# Neural-network predictions for known or invented materials (not simulated directly)

Calculations on a-SiO$_{2}$/(Ag,Zn)O$_{x}$/a-HfO$_{2}$ (Ag:Zn = 75:25 in the interlayer) with ML-r2SCAN meta-GGA (remark: a learned potential made the glass; this method failed a lab check; the HfO2 is largely crystalline) yield a threshold shift of -0.856 V.
With ML-r2SCAN meta-GGA, we obtain for a stack with Nb oxide between amorphous SiO$_{2}$ and amorphous HfO$_{2}$ at a coverage of 10.9×10¹⁴ cations/cm² (remark: a learned potential made the glass; this method failed a lab check; the HfO2 is largely crystalline) a threshold shift of -0.238 V.
With ML-r2SCAN meta-GGA, we obtain for a-SiO$_{2}$/(Pr,In)O$_{x}$/a-HfO$_{2}$ (Pr:In = 75:25 in the interlayer) (remark: a learned potential made the glass; this method failed a lab check; the HfO2 is largely crystalline) a threshold shift of -0.521 V.
Calculations on a-SiO$_{2}$/(P,Sr)O$_{x}$/a-HfO$_{2}$ (P:Sr = 75:25 in the interlayer) with ML-r2SCAN meta-GGA (remark: a learned potential made the glass; this method failed a lab check; the HfO2 is largely crystalline) yield a threshold shift of -0.615 V.
With ML-r2SCAN meta-GGA, we obtain for a-SiO$_{2}$/(Sn,Ta)O$_{x}$/a-HfO$_{2}$ (Sn:Ta = 75:25 in the interlayer) (remark: a learned potential made the glass; this method failed a lab check; the HfO2 is largely crystalline) a threshold shift of -0.092 V.
Calculations on a-SiO$_{2}$/(Nb,In)O$_{x}$/a-HfO$_{2}$ (Nb:In = 75:25 in the interlayer) with ML-r2SCAN meta-GGA (remark: a learned potential made the glass; this method failed a lab check; the HfO2 is largely crystalline) yield a threshold shift of -0.177 V.
With ML-r2SCAN meta-GGA, we obtain for amorphous SiO2/HfO2 with an oxide layer of 75% Th and 25% Sm (remark: a learned potential made the glass; this method failed a lab check; the HfO2 is largely crystalline) a threshold shift of -0.405 V.
With ML-r2SCAN meta-GGA, we obtain for amorphous SiO2/HfO2 with an oxide layer of 75% Ge and 25% Tc (remark: a learned potential made the glass; this method failed a lab check; the HfO2 is largely crystalline) a threshold shift of -0.177 V.
With ML-r2SCAN meta-GGA, we obtain for a-SiO$_{2}$/(In,Bi)O$_{x}$/a-HfO$_{2}$ (In:Bi = 50:50 in the interlayer) (remark: a learned potential made the glass; this method failed a lab check; the HfO2 is largely crystalline) a threshold shift of -0.467 V.
Calculations on a-SiO$_{2}$/(Sm,La)O$_{x}$/a-HfO$_{2}$ (Sm:La = 75:25 in the interlayer) with ML-r2SCAN meta-GGA (remark: a learned potential made the glass; this method failed a lab check; the HfO2 is largely crystalline) yield a threshold shift of -0.537 V.
With ML-r2SCAN meta-GGA, we obtain for a-SiO$_{2}$/(Ga,Nb)O$_{x}$/a-HfO$_{2}$ (Ga:Nb = 75:25 in the interlayer) (remark: a learned potential made the glass; this method failed a lab check; the HfO2 is largely crystalline) a threshold shift of 0.091 V.
Calculations on a-SiO$_{2}$/(P,Y)O$_{x}$/a-HfO$_{2}$ (P:Y = 75:25 in the interlayer) with ML-r2SCAN meta-GGA (remark: a learned potential made the glass; this method failed a lab check; the HfO2 is largely crystalline) yield a threshold shift of -0.414 V.